Surrogate-model predictions

ML-hybrid DFT (HSE06) gives the C-C pair (C_N–C_i) in β-Si3N4 (remark: shallow levels aren't counted) a transition level above valence band (+2/+1) of 0.09 eV. estimated hybrid DFT (HSE06) predicts that the Cu-Re pair (Cu_Si–Re_Si) in sinoite (Si2N2O) (remark: shallow levels aren't counted) has a transition level below conduction band (-2/-3) of 1.62 eV. ML-estimated hybrid DFT (HSE06) predicts that the Cl-Be pair (Cl_Si–Be_i) in 3C-SiC has a binding energy (positive if they attract) (Cl_Si(+1) + Be_i(0) → Cl_Si–Be_i(+1)) of 2.64 eV. surrogate hybrid DFT (HSE06) gives the F-F pair (F_i–F_i) in diamond (C) (remark: shallow levels aren't counted) a transition level above valence band (-1/-2) of 1.3 eV. ML-hybrid DFT (HSE06) gives the Ge-Be pair (Ge_Si–Be_i) in Si a binding energy (positive if they attract) (Ge_Si(0) + Be_i(0) → Ge_Si–Be_i(0)) of 0.09 eV. ML-estimated hybrid DFT (HSE06) gives Mo migration by the interstitial mechanism in CaF2 (Fm-3m) (fluorite-type, charge +3) a migration barrier of 2.2 eV. estimated hybrid DFT (HSE06) gives Ca on Al's site next to Lu on Al's site in α-Al2O3 (R-3c) (remark: shallow levels aren't counted) a transition level above valence band (+2/+1) of 0.3 eV. ML-hybrid DFT (HSE06) gives the B-N pair (B_Ga–N_O) in monoclinic InGaZnO4 (P2/m) (long-range-ordered alloy) (remark: shallow levels aren't counted) a transition level below conduction band (+3/0) of 1.58 eV. ML-hybrid DFT (HSE06) gives As on O's site next to P on Al's site in rhombohedral LaAlO3 (R-3c) a binding energy (positive if they attract) (Fermi level at the valence band's top) of -2.12 eV. estimated hybrid DFT (HSE06) gives the C-Y pair (C_O–Y_Hf) in hafnon (HfSiO4) a binding energy (positive if they attract) (C_O(0) + Y_Hf(-1) → C_O–Y_Hf(-1)) of 0.03 eV. estimated hybrid DFT (HSE06) predicts that the Lu–vacancy pair moving on the Ge sublattice in Ge (-1 charge state) has a migration barrier of 1.91 eV. ML-DFT (r2SCAN) predicts that N interstitial migration in GaP (+1 charge state) has a migration barrier of 1.46 eV.